Estimates from a network trained on simulations for possibly hypothetical materials (not first-principles results)

When Ba6SrAl6Rh2Se19 in C2/m is calculated with ML-r2SCAN, the estimated band gap is 1.45 eV.
When MoHf6 in C2/m is calculated with ML-r2SCAN, the estimated band gap is 0.00 eV.